crystal & method & remark & valence band lineup (first layer measured from the second layer) [eV] \\
\hline
InP/In0.75Al0.0625Ga0.1875P on InP(110) & ML-HSE06 + spin-orbit coupling & this method failed a lab check & 0.0 \\
AlSb/GaP$_{0.6875}$As$_{0.3125}$ heterojunction, (001) orientation, at the in-plane lattice constant of GaSb & ML-HSE06 + spin-orbit coupling & this method failed a lab check & -0.1 \\
Al$_{0.5625}$In$_{0.4375}$As/AlSb heterojunction, (001) orientation, at the in-plane lattice constant of In$_{0.375}$Al$_{0.625}$As & ML-HSE06 + spin-orbit coupling & this method failed a lab check & -0.9 \\
In0.1875Al0.8125As/In0.5Al0.5As0.625Sb0.375 on GaAs(001) & ML-HSE06 + spin-orbit coupling & this method failed a lab check & -0.9 \\
Hg0.625Cd0.375S0.125Te0.875/Hg0.6875Cd0.3125Se0.1875Te0.8125 on In0.8125Al0.1875Sb(001) & ML-HSE06 + spin-orbit coupling & this method failed a lab check & 0.0 \\
In0.375Al0.625Sb/Al0.4375Ga0.5625Sb on InAs(001) & ML-HSE06 + spin-orbit coupling & this method failed a lab check & 0.0 \\
In$_{0.1875}$Al$_{0.5}$Ga$_{0.3125}$Sb/InP heterojunction, (001) orientation, at the in-plane lattice constant of GaSb & ML-HSE06 + spin-orbit coupling & this method failed a lab check & 0.7 \\
Ga$_{0.375}$Al$_{0.625}$N/Al$_{0.8125}$In$_{0.1875}$N heterojunction, (10$\bar{1}$0) orientation, at the in-plane lattice constant of GaN & ML-HSE06 + spin-orbit coupling & this method failed a lab check & 0.0 \\
GaP/Ga$_{0.6875}$Al$_{0.3125}$As heterojunction, (001) orientation, at the in-plane lattice constant of GaAs & ML-HSE06 + spin-orbit coupling & this method failed a lab check & -0.1 \\
Ga$_{0.375}$Al$_{0.625}$Sb/Al$_{0.75}$Ga$_{0.25}$As$_{0.625}$Sb$_{0.375}$ heterojunction, (001) orientation, at the in-plane lattice constant of InP & ML-HSE06 + spin-orbit coupling & this method failed a lab check & 0.6 \\
ZnSe/Ga$_{0.5625}$In$_{0.4375}$As heterojunction, (001) orientation, at the in-plane lattice constant of InP & ML-HSE06 + spin-orbit coupling & this method failed a lab check & -0.7 \\
Mg$_{0.625}$Hg$_{0.375}$Se/In$_{0.5}$Ga$_{0.5}$As$_{0.875}$Sb$_{0.125}$ heterojunction, (110) orientation, at the in-plane lattice constant of GaSb & ML-HSE06 + spin-orbit coupling & this method failed a lab check & -1.2 \\